Estimated by a model fitted to DFT

tetragonal Sn(100) on α-Al(110) / ML-r²SCAN+rVV10 / work per unit area to separate the interface into two free surfaces: 1.2 J/m²
rhombohedral Ni₃S₂(101̄1) on cubic YP(100) / ML-r²SCAN+rVV10 / work per unit area to separate the interface into two free surfaces: 1.8 J/m²
Fd-3m LaPt2(111) on P63/mmc MoTe2(0001) / ML-r²SCAN+rVV10 (remark: this method failed a lab check: work of separation) / work per unit area to separate the interface into two free surfaces: 1.3 J/m²
Hf(0001) coating on B-type pentoxide-structured Ta₂O₅(110) / ML-r²SCAN+rVV10 (remark: this method failed a lab check: a work of adhesion's change between two substrates) / reversible work per unit area to separate the interface into two free surfaces: 2.5 J/m²
TiO₂(112) [I4₁/amd] on cubic Cu₃VS₄(100) / ML-r²SCAN+rVV10 / work per unit area to separate the interface into two free surfaces: 0.6 J/m²
rhombohedral PdCoO₂(011̄5) on rhombohedral Sb(011̄5) / ML-r²SCAN+rVV10 / work per unit area to separate the interface into two free surfaces: 2 J/m²
hexagonal Nb₂GaC(0001) on cubic BaS(100) / ML-r²SCAN+rVV10 (remark: this method failed a lab check: work of separation) / work per unit area to separate the interface into two free surfaces: 1.4 J/m²
P4/mmm TiAlN2(001) [rock salt (100)] on Cmcm TaB(010) / ML-r²SCAN+rVV10 / work per unit area to separate the interface into two free surfaces: 3.5 J/m²
cubic Mo₃Ge(111) on hexagonal YGa₂(0001) / ML-r²SCAN+rVV10 / work per unit area to separate the interface into two free surfaces: 3.9 J/m²
V(110) coating on MnP-structured PdSi(011) / ML-r²SCAN+rVV10 (remark: this method has passed no lab check, and failed one on pairs that react) / reversible work per unit area to separate the interface into two free surfaces: 3.9 J/m²
cubic YPt₃(100) on cubic CsPbBr₃(100) / ML-r²SCAN+rVV10 (remark: this method failed a lab check: work of separation) / work per unit area to separate the interface into two free surfaces: 1.4 J/m²
orthorhombic Ag₃Sn(100) on trigonal TiS₂(0001) / ML-r²SCAN+rVV10 (remark: this method failed a lab check: work of separation) / work per unit area to separate the interface into two free surfaces: 0.8 J/m²
cubic ScPd₃(111) on tetragonal Ta₂Ni(110) / ML-r²SCAN+rVV10 / work per unit area to separate the interface into two free surfaces: 4.4 J/m²
rhombohedral Ni₃S₂(011̄2) on cubic Rb₂PbCl₆(110) / ML-r²SCAN+rVV10 (remark: this method failed a lab check: work of separation) / work per unit area to separate the interface into two free surfaces: 0.9 J/m²
Pm-3m NiAl(110) on Cmcm YGe3(021) / ML-r²SCAN+rVV10 / work per unit area to separate the interface into two free surfaces: 2.1 J/m²
tetragonal Ti₅Te₄(110) on cubic TiC(100) / ML-r²SCAN+rVV10 / work per unit area to separate the interface into two free surfaces: 0.9 J/m²